Task: estimate the ML-DFT (r2SCAN) result for Rh2O2(SO4) (C2/c).
Answer: electronic polarisability 16.0 Å³ per formula unit

Q: What does ML-r²SCAN with HSE06 band edges give for Cu_{i} in MgCN2 (I-4m2) (in the growth that favours it most) (remark: further charges may be stable)?
A: The formation energy with Fermi level at valence band top (charge +2) is 0.68 eV.

Task: estimate the ML-DFT (r2SCAN) result for TiFe3B4 (Cmce).
Answer: net magnetic moment 0.644 μB per atom

Q: What does ML-DFT (r2SCAN) give for Hf4Fe3Cu (P4/mmm)?
A: The resistivity times mean free path is 15.6 ×10⁻¹⁶ Ω m².

Q: What does ML-r²SCAN+rVV10 with HSE06 band edges give for interstitial H in Zn4BeSe5 (I-4) (in the growth that favours it most) (remark: further charges may be stable)?
A: The formation energy with Fermi level at valence band top (charge +1) is 0.90 eV.

Task: estimate the ML-DD-r²SCANH with spin-orbit coupling result for LiBeTiF7 (R3).
Answer: excess of the least direct gap over the band gap by DD-r2SCANH 0.009 eV

Task: estimate the ML-DFT (r2SCAN) result for ordered LaNi2As0.5P1.5 (P-4m2).
Answer: highest plasma frequency 4.08 eV

Q: What does ML-r²SCAN+rVV10 shifted to the HSE06 gap give for Ga11H12AgIN2 (P-1)?
A: The Abbe number is 9.1.